Estimated by a model fitted to DFT

Formula & Theory & Remark & Work of separation [J/m²] \\
\hline
PrMg$_2$(110) [Fd-3m]/CuGaS$_2$(110) [I-42d] interface & surrogate r2SCAN+rVV10 & this method failed a lab check: work of separation & 1.96 \\
CuAlO$_2$(11-20) [R-3m]/Sr$_2$Ta$_2$O$_7$(010) [Cmcm] interface & surrogate r2SCAN+rVV10 & - & 0.97 \\
W(110) on a RuB$_2$(210) substrate & surrogate r2SCAN+rVV10 & this method has passed no lab check, and failed one on pairs that react & 4.79 \\
R-3m RbHoSe2(10-14) on Pnma MgB4(101) & surrogate r2SCAN+rVV10 & - & 1.37 \\